Surrogate-model predictions

Calculations on a substitutional zirconium impurity at the tungsten site complexed with a substitutional sulfur impurity at the selenium site in 2H-tungsten diselenide with ML-HSE06 hybrid DFT (remark: shallow levels aren't counted) yield an acceptor ionization energy (1-/0) of 0.2 eV.
With estimated HSE06 hybrid DFT, we obtain for a substitutional silicon impurity at the selenium site complexed with a substitutional silicon impurity at the selenium site in cubic zinc selenide (remark: shallow levels aren't counted) an E(2-/1-) - E_VBM of 1.51 eV.
With estimated HSE06 hybrid DFT, we obtain for the copper interstitial complexed with a substitutional indium impurity at the carbon site in 3C-silicon carbide (remark: shallow levels aren't counted) an E(1+/2+) - E_VBM of 0.51 eV.
With estimated HSE06 hybrid DFT, we obtain for a substitutional nickel impurity at the aluminum site complexed with a substitutional chlorine impurity at the oxygen site in alpha-alumina (remark: shallow levels aren't counted) an acceptor ionization energy (1-/0) of 6.04 eV.
Calculations on the chromium interstitial complexed with a substitutional tin impurity at the indium site in ZB indium phosphide with ML-predicted HSE06 hybrid DFT (remark: shallow levels aren't counted) yield an E(2+/3+) - E_VBM of 0.05 eV.
Calculations on the sodium interstitial complexed with a substitutional indium impurity at the titanium site in rutile titanium dioxide (No. 136) with surrogate HSE06 hybrid DFT (remark: shallow levels aren't counted) yield an E(0/1+) - E_VBM of 0.31 eV.
With estimated HSE06 hybrid DFT, we obtain for the chlorine interstitial complexed with a substitutional sodium impurity at the magnesium site in MgO (magnesium oxide) (No. 225) (remark: shallow levels aren't counted) an E(0/1+) - E_VBM of 0.15 eV.
With surrogate HSE06 hybrid DFT, we obtain for Si on S's site next to interstitial H in zinc-blende ZnS (F-43m) (remark: shallow levels aren't counted) an acceptor ionization energy (1-/0) of 1.34 eV.
With ML-predicted HSE06 hybrid DFT, we obtain for the nitrogen interstitial complexed with the potassium interstitial in hafnon (hafnium silicate) (remark: shallow levels aren't counted) an E(3-/1-) - E_VBM of 6.9 eV.
With ML-HSE06 hybrid DFT, we obtain for a substitutional chlorine impurity at the oxygen site complexed with a substitutional calcium impurity at the beryllium site in α-beryllium oxide (remark: shallow levels aren't counted) an E(1+/2+) - E_VBM of 0.38 eV.
Calculations on the chlorine interstitial complexed with a substitutional strontium impurity at the lanthanum site in hexagonal lanthanum oxide with ML-estimated HSE06 hybrid DFT (remark: shallow levels aren't counted) yield an E(2-/1-) - E_VBM of 2.79 eV.
Calculations on a substitutional molybdenum impurity at the copper site complexed with a substitutional magnesium impurity at the copper site in cuprite (cuprous oxide) with ML-estimated HSE06 hybrid DFT (remark: shallow levels aren't counted) yield an E(0/1+) - E_VBM of 1.33 eV.
Calculations on the iron interstitial complexed with antisite aluminum on the oxygen sublattice in rhombohedral lanthanum aluminate (No. 167) with ML-predicted HSE06 hybrid DFT (remark: shallow levels aren't counted) yield an E(7+/8+) - E_VBM of 0.59 eV.
With ML-estimated HSE06 hybrid DFT, we obtain for a substitutional iron impurity at the scandium site complexed with a substitutional fluorine impurity at the oxygen site in bixbyite scandium oxide (remark: shallow levels aren't counted) an acceptor ionization energy (1-/0) of 5.1 eV.
With ML-HSE06 hybrid DFT, we obtain for a substitutional yttrium impurity at the zirconium site complexed with a substitutional beryllium impurity at the silicon site in ZrSiO4 (zirconium silicate) (No. 141) (remark: shallow levels aren't counted) an E(3-/2-) - E_VBM of 2.14 eV.
Calculations on a substitutional zinc impurity at the zirconium site complexed with a substitutional strontium impurity at the zirconium site in HfZrO4 (HZO) (No. 7) (an ordered alloy) with ML-HSE06 hybrid DFT (remark: shallow levels aren't counted) yield an acceptor ionization energy (1-/0) of 1.15 eV.
Calculations on a substitutional tungsten impurity at the silicon site complexed with a substitutional gallium impurity at the silicon site in sinoite (disilicon dinitride oxide) with surrogate HSE06 hybrid DFT (remark: shallow levels aren't counted) yield an E(2-/1-) - E_VBM of 5.94 eV.
Calculations on a vacancy of As next to interstitial K in cubic BAs (F-43m) with ML-predicted HSE06 hybrid DFT (remark: shallow levels aren't counted) yield an E(0/1+) - E_VBM of 0.6 eV.
Calculations on a vacancy of Si next to interstitial Cr in zinc-blende SiGe (F-43m) (an ordered alloy) with ML-predicted HSE06 hybrid DFT (remark: shallow levels aren't counted) yield an acceptor ionization energy (1-/0) of 0.57 eV.
Calculations on the cobalt interstitial complexed with a substitutional niobium impurity at the boron site in hexagonal boron nitride with estimated HSE06 hybrid DFT (remark: shallow levels aren't counted) yield an E(0/1+) - E_VBM of 3.18 eV.
With ML-HSE06 hybrid DFT, we obtain for Ta on Zn's site next to interstitial Cl in wurtzite ZnO (P63mc) (remark: shallow levels aren't counted) an E(2+/3+) - E_VBM of 1.53 eV.
With surrogate HSE06 hybrid DFT, we obtain for a native oxygen interstitial complexed with a substitutional barium impurity at the silicon site in alpha-quartz silica (No. 154) (remark: shallow levels aren't counted) an E(0/1+) - E_VBM of 1.4 eV.
With surrogate HSE06 hybrid DFT, we obtain for the beryllium interstitial complexed with a substitutional tungsten impurity at the hafnium site in ferroelectric orthorhombic hafnium oxide (remark: shallow levels aren't counted) an E(3+/4+) - E_VBM of 2.71 eV.
Calculations on a substitutional magnesium impurity at the silicon site complexed with a substitutional carbon impurity at the silicon site in beta-silicon nitride with ML-estimated HSE06 hybrid DFT (remark: shallow levels aren't counted) yield an E(2-/1-) - E_VBM of 1.99 eV.